| Formula | Symmetry | System | Method | Result |
|---|---|---|---|---|
| (001)-oriented CaV₆Cu₇ surface | C2/m, monoclinic | - | ML-BEEF-vdW, on RPBE's structures | adsorption energy ΔE_ads of OH calculated with the BEEF-vdW functional -1.40 eV |
| (112̄)-oriented Cs₂PbHf₂O₆ surface | P2₁/c, monoclinic | - | an ML model of the study of adsorption in HSE06+D4 (starting from r²SCAN's structures) | adsorption energy E_ads of H₂O calculated using HSE06 with the D4 dispersion correction -0.95 eV |
| LiCu2Ga | Fm-3m | (110) surface | an ML model of the study of adsorption in HSE06+D4 (starting from r²SCAN's structures) | energy of adsorption of oxygen from D4-corrected HSE06 -0.32 eV |
| (110)-oriented Pd₂VSb surface | Fm3̄m, cubic | - | ML-RPBE | RPBE adsorption energy of H -0.24 eV |